Estimated by a model fitted to DFT

tetragonal Ti2N (110) on a hexagonal Cd (0001) substrate; ML-r2SCAN+rVV10; work of interfacial separation: 2.67 J/m2
tetragonal Zr3Te (101) on an orthorhombic LaRh (010) substrate; ML-r2SCAN+rVV10; work of interfacial separation: 1.84 J/m2
orthorhombic VB (010) on a monoclinic Pt3Si (11-1) substrate; ML-r2SCAN+rVV10; work of interfacial separation: 4.45 J/m2
anti-ThCr2Si2-type Gd2BiO2 (101) on a hexagonal LiPd (0001) substrate; ML-r2SCAN+rVV10; work of interfacial separation: 1.58 J/m2
hexagonal ScB2 (10-11) on a C15 HfMo2 (111) substrate; ML-r2SCAN+rVV10; work of interfacial separation: 4.59 J/m2
fcc Ag (111) on an orthorhombic TiGe2 (010) substrate; ML-r2SCAN+rVV10; work of interfacial separation: 1.97 J/m2
hexagonal Nd (0001) on a trigonal SiO2 (10-11) substrate; ML-r2SCAN+rVV10 (remark: this method failed a lab check: work of separation); work of interfacial separation: 2.54 J/m2
cubic RuAl (111) on a rhombohedral Ga2O3 (0001) substrate; ML-r2SCAN+rVV10 (remark: this method failed a lab check: work of separation); work of interfacial separation: 2.41 J/m2
I-42d CuGaSe2(110) on I-42d ZnGeP2(101); ML-r2SCAN+rVV10; work of interfacial separation: 0.75 J/m2
B20 PdGa (100) on a tetragonal MoO2 (100) substrate; ML-r2SCAN+rVV10; work of interfacial separation: 1.02 J/m2
hexagonal Pd2Si (11-21) on a monoclinic Nb2O5 (100) substrate; ML-r2SCAN+rVV10 (remark: this method failed a lab check: work of separation); work of interfacial separation: 1.27 J/m2
cubic LaPt2 (111) on a monoclinic Pd5B2 (100) substrate; ML-r2SCAN+rVV10; work of interfacial separation: 3.52 J/m2
monoclinic BiO2 (100) on a cubic ZnAl2O4 (111) substrate; ML-r2SCAN+rVV10; work of interfacial separation: 2.58 J/m2
cubic Fe (110) on a stannite Ag2ZnSnS4 (103) substrate; ML-r2SCAN+rVV10 (remark: this method failed a lab check: work of separation); work of interfacial separation: 2.51 J/m2
NaCl (001)/Al (001) interface; ML-r2SCAN+rVV10 (remark: this method failed a lab check: a work of adhesion's change between two substrates); work of separation (WoS): 0.27 J/m2
Pm-3m NiAl(110) on Ibam SiSe2(100); ML-r2SCAN+rVV10 (remark: this method failed a lab check: work of separation); work of interfacial separation: 0.28 J/m2
hexagonal SrAs (10-10) on a cubic CaSe (100) substrate; ML-r2SCAN+rVV10; work of interfacial separation: 0.72 J/m2
rhombohedral Ni3Se2 (10-11) on a tetragonal PbClF (001) substrate; ML-r2SCAN+rVV10 (remark: this method failed a lab check: work of separation); work of interfacial separation: 0.64 J/m2
cubic Sc3InN (100) on a pyrochlore Gd2Ti2O7 (100) substrate; ML-r2SCAN+rVV10 (remark: this method failed a lab check: work of separation); work of interfacial separation: 2.21 J/m2
α-SrTa2O6 (100) on a monoclinic LaTaO4 (100) substrate; ML-r2SCAN+rVV10; work of interfacial separation: 1.35 J/m2
P4132 Mo3Al2C(100) on I4/mmm Ca4Sb2O(001); ML-r2SCAN+rVV10 (remark: this method failed a lab check: work of separation); work of interfacial separation: 1.78 J/m2
cubic Co2MnSi (111) on a monoclinic CuAl (10-1) substrate; ML-r2SCAN+rVV10; work of interfacial separation: 4.05 J/m2
tetragonal ZrAl3 (001) on a rhombohedral Ni3Se2 (10-11) substrate; ML-r2SCAN+rVV10; work of interfacial separation: 1.87 J/m2
CsCl-type HoHg (100) on an orthorhombic AgCuS (010) substrate; ML-r2SCAN+rVV10 (remark: this method failed a lab check: work of separation); work of interfacial separation: 2.96 J/m2
fcc Co (110) on a cubic ZnGa2O4 (110) substrate; ML-r2SCAN+rVV10 (remark: this method failed a lab check: work of separation); work of interfacial separation: 1.7 J/m2
Fd-3m NdPt2(110) on P63/mmc Ti2GaC(0001); ML-r2SCAN+rVV10; work of interfacial separation: 4.26 J/m2
A15 Nb3Te (110) on a cubic TiCoSb (110) substrate; ML-r2SCAN+rVV10 (remark: this method failed a lab check: work of separation); work of interfacial separation: 3.59 J/m2
P-6m2 GaSe(0001) on P63/mmc Na3P(0001); ML-r2SCAN+rVV10; work of interfacial separation: 0.31 J/m2
Pm-3m LuMg(100) on Fdd2 Ba3P4(010); ML-r2SCAN+rVV10 (remark: this method failed a lab check: work of separation); work of interfacial separation: 1.88 J/m2
cubic Xe (110) on a tetragonal HfO2 (101) substrate; ML-r2SCAN+rVV10; work of interfacial separation: 0.2 J/m2
cubic ZrIr3 (100) on a hexagonal Zn (0001) substrate; ML-r2SCAN+rVV10; work of interfacial separation: 3.85 J/m2
hexagonal WC (11-20) on a hexagonal Zr (10-10) substrate; ML-r2SCAN+rVV10; work of interfacial separation: 5.66 J/m2